Surrogate-model predictions

At the ML-estimated r²SCAN+rVV10 level, tetragonal Zr₂Ni (101)/rutile RuO₂ (110) shows a work of separation of 5.7 J/m².

At the ML-estimated r²SCAN+rVV10 level, kagome CoSn (0001)/hexagonal YCu₅ (0001) shows a work of separation of 3.4 J/m².

At the ML-estimated r²SCAN+rVV10 level, tetragonal CoPt (001)/orthorhombic Cu₃Ge (100) shows a work of separation of 3.7 J/m².

At the ML-estimated r²SCAN+rVV10 level, tetragonal RbN₃ (001)/cubic SrS (100) shows a work of separation of 0.5 J/m².

According to ML-estimated r²SCAN+rVV10, the V (110)/corundum-structured In₂O₃ (0001) interface (remark: this method failed a lab check: a work of adhesion's change between two substrates) has a work of separation of 4.6 J/m².

At the ML-estimated r²SCAN+rVV10 level, α-V₂C (110)/cubic Nb₃Pt (110) shows a work of separation of 5.5 J/m².

According to ML-estimated r²SCAN+rVV10, Pt3Sn(111) on TaB(101) (CrB structure) (remark: this method has passed no lab check, and failed one on pairs that react) has a work of separation of 3.9 J/m².

At the ML-estimated r²SCAN+rVV10 level, Pb(001) on GeO2(0001) (quartz structure) (remark: this method failed a lab check: a work of adhesion's change between two substrates) shows a work of separation of 0.4 J/m².